compound & symmetry & functional & result \\
\hline
AlGa2As3 & #9 & ML-r²SCAN & electronic permittivity by r2SCAN 10.2 \\
Li3BaNiPN4 & #158 & ML-r²SCAN & electronic permittivity 6.17 \\
Ba2SnTe2F2 & P-4m2 & ML-r²SCAN & electronic permittivity by r2SCAN 6.97 \\
Ca8NbMo15O32 & C2/m & ML-r2SCAN+U and HSE06 & electronic permittivity 4.68 \\
Cs2BaFe(CN)6 & #225 & ML-r²SCAN & electronic permittivity by r2SCAN 2.73 \\
Ba3SrCa2W2O12 & P1 & ML-HSE & electronic permittivity 3.93 \\
CsAgTe & #51 & ML-HSE & electronic permittivity 4.88 \\
PdCrTiO6 & #102 & ML-HSE & electronic permittivity 8.9 \\
SrIn2SnBr6 & #146 & ML-r2SCAN and r2SCAN+rVV10 & electronic permittivity 4.35 \\
Cs2NaSi4As5Te2 & Pmm2 & ML-r²SCAN & electronic permittivity by r2SCAN 6.79 \\
AgMg2AlSe4 & #31 & ML-r²SCAN & electronic permittivity 5.01 \\
CaNi2O6 & #167 & ML-HSE & electronic permittivity 6.37 \\
CaSn(AsO4)2 & #15 & ML-HSE & electronic permittivity 3.07 \\
ThSiO4 & I41/a & ML-r²SCAN & electronic permittivity 3.96 \\
K10VAg3F24 & P63/m & ML-HSE & electronic permittivity 2.23 \\
CaTiPu3O9 & #188 & ML-HSE & electronic permittivity 5.05 \\
Be8Zn8Hg4Se15S5 & #119 & ML-r2SCANh & electronic permittivity 6.16 \\
Fe3AuF11 & #9 & ML-r2SCAN+U and HSE06 & electronic permittivity 2.68 \\
Ca5Ga6O14 & Cm & ML-HSE & electronic permittivity 3.06 \\
Cd2ZrF8·6H2O & #15 & ML-PBEsol+U & electronic permittivity 2.49 \\
B12Mo2S3O21 & R-3 & ML-HSE & electronic permittivity 2.91 \\
Hg5O4Br2 & #72 & ML-r²SCAN & electronic permittivity by r2SCAN 5.94 \\
In2BAs3Se12 & #176 & ML-r2SCANh & electronic permittivity 6.45 \\
La9Ho2Al3CdTe22 & #84 & ML-r2SCAN and r2SCAN+rVV10 & electronic permittivity 9.3 \\